Machine-learning estimates, not calculations

With ML-estimated HSE06 hybrid DFT, we obtain for Naᵢ-B_Ge in alpha-Ge a binding energy Eb for B_Ge⁻¹ + Naᵢ⁺¹ -> (B_Ge-Naᵢ)⁰ (positive means attraction) of 0.26 eV.
Calculations on Li_Hf-Al_Hf in ferroelectric orthorhombic HfO₂ with ML-predicted HSE06 hybrid DFT (remark: shallow levels aren't counted) yield a trap level Et − Ev (-2/-4) of 2.14 eV.
With ML-predicted r2SCAN meta-GGA, we obtain for interstitial W diffusion in diamond-cubic Si (Fd-3m) (q=0) a migration barrier of 1.93 eV.
With surrogate HSE06 hybrid DFT, we obtain for Cuᵢ-Cl_C in zinc blende SiC a binding energy Eb for Cl_C⁺¹ + Cuᵢ⁺¹ -> (Cl_C-Cuᵢ)⁺² (positive means attraction) of 1.03 eV.